Approximate values: calculated results with some random noise added.

For a V(In)-Zr(In) pair in bixbyite In2O3 (remark: the host may rearrange around Zr_In–v_In(+1)), the approximate DFT-HSE06 transition level above valence band (+1/-2) is 1.15 eV.
Checked the approximate PBE0 transition level above valence band (+1/0) for a H(i)-Al(Ge) pair in α-quartz GeO2 and got 0.96 eV.
The short answer is that the approximate DFT-r2SCAN transition level above valence band (0/-1) for a Ti(Si)-Ge(Si) pair in 4H-SiC (P63mc) is about 2.5 eV.
The table lists the approximate PBE0 transition level above valence band (+2/0) for Ge on Y's site next to Ge on Y's site in cubic Y2O3 (Ia-3) as about 3.72 eV.
For Al on Zn's site next to Sn on Zn's site in wurtzite ZnO (P63mc), approximate DFT-HSE06 gives the transition level above valence band (+3/+1) as 1.67 eV.
The approximate PBE0 functional places the transition level above valence band (+6/+5) for a N(O)-Cl(O) pair in monoclinic ZrO2 (P21/c) (remark: Cl_O–N_O(+6) may not be converged; Cl_O–N_O(+5) may not be converged) at 0.94 eV.
